Please note that all values here are machine-learned estimates of the indicated method's results, not actual calculations or measurements. Some random noise has been added.

Density functional theory with ML-estimated HSE06 puts the attachment energy (one extra neutral interstitial joining a neutral cluster, positive if bound) for an extra Cr atom between lattice sites bound to a monovacancy with three As substituted in its first shell in silicon at 2.2 eV.
The ML-estimated HSE06 prediction for the neutral complex binding energy of a complex of one vanadium atom in place of a host Si atom and an interstitial Pd atom at nearest-neighbour separation in SiGe is 0.9 eV.
According to ML-estimated HSE06, the interstitial trapping energy for the Cr_i defect held at a complex of one vacancy and two Te on adjoining lattice sites in germanium (remark: all defects neutral) equals about 1.9 eV.
The value we adopt for the ML-estimated HSE06 binding energy of an extra C atom between lattice sites paired with a single Hf atom replacing Ge at nearest-neighbour distance in SiGe, ordered as zinc blende (the real alloy is random) (remark: all defects neutral) is about 2.3 eV.
Note on Y at a site normally held by Si and substitutional Te in adjacent positions in the silicon lattice: binding energy (separated minus paired, all defects neutral) with ML-estimated HSE06 is 2.3 eV.
[ML-estimated HSE06] The overall cluster binding energy (all species neutral, positive when more stable than the fully separated parts) for the vacancy-centred S2PV cluster in silicon is about 7.1 eV.
Estimated binding energy (drop in energy from two distant neutral defects to one neutral pair) for Ge (Fd-3m) containing a substitutional Se atom and a substitutional vanadium atom as nearest neighbours (ML-estimated HSE06): 1.3 eV.
For a pair of adjacent defects in SiGe, ordered as zinc blende (the real alloy is random) comprising the Mn_i defect and Hf at a site normally held by Si, ML-estimated HSE06 gives the binding energy (separated minus paired, all defects neutral) as 0.92 eV.
With exchange and correlation described by ML-estimated HSE06, the total cluster binding energy for the vacancy-centred In2Si2V cluster in germanium (remark: all defects neutral) is about 1.9 eV.
The ML-estimated HSE06 number for the binding energy (neutral pair relative to its separate neutral parts, positive if bound) of the nearest-neighbour configuration of substitutional Sn on the Si site and the In_Si substitutional defect in SiGe, ordered as zinc blende (the real alloy is random) is 0.35 eV.
Applied to a single Ti interstitial added to the dopant-decorated vacancy C3V in Si, ML-estimated HSE06 gives the trapping energy (energy released when the neutral cluster binds one more neutral interstitial) as 4.4 eV.
In this work, the binding energy of the added interstitial for the complex formed when interstitial S joins a monovacancy with four B substituted in its first shell in germanium (remark: all defects neutral) at the ML-estimated HSE06 level is 4.7 eV.
If you need the pairing energy (isolated neutral defects minus neutral pair, positive if bound) for a defect pair in Ge (Fd-3m) with substitutional Br next to Ga occupying one Ge site, ML-estimated HSE06 gives about 1.50 eV.
